Learned estimates of DFT results (not simulated directly).

[ML-r2SCAN+rVV10] Li (110) on HfSiO4 (101) (zircon structure) (remark: this method failed a lab check): work of adhesion (at most twice the metal's surface energy) = 1.20 J/m²
[ML-r2SCAN+rVV10] Mo (110) on LaScO3 (010) (orthorhombic perovskite structure) (remark: this method failed a lab check): work of adhesion (at most twice the metal's surface energy) = 1.83 J/m²
[ML-r2SCAN+rVV10] Mo (110) on W-terminated W2B (001) (CuAl2 structure) (remark: this method failed a lab check): work of adhesion (at most twice the metal's surface energy) = 6.1 J/m²
[ML-r2SCAN+rVV10] TiAl (101) on Ta2O5 (111) (B-type pentoxide structure) (remark: this method failed a lab check): work of adhesion (at most twice the metal's surface energy) = 1.83 J/m²
[ML-r2SCAN+rVV10] Al3Sc(111) on BaO(110) (rock salt structure) (remark: this method failed a lab check): work of adhesion (at most twice the metal's surface energy) = 1.40 J/m²
[ML-r2SCAN+rVV10] Co (0001) on Y2SiO5 (−111) (X2 oxyorthosilicate structure) (remark: this method failed a lab check): work of adhesion (at most twice the metal's surface energy) = 1.21 J/m²
[ML-r2SCAN+rVV10] Pb (111) on Ta2O5 (100) (B-type pentoxide structure) (remark: this method failed a lab check): work of adhesion (at most twice the metal's surface energy) = 0.398 J/m²
[ML-r2SCAN+rVV10] Ni (111) on W2B (101) (CuAl2 structure) (remark: this method failed a lab check): work of adhesion (at most twice the metal's surface energy) = 4.83 J/m²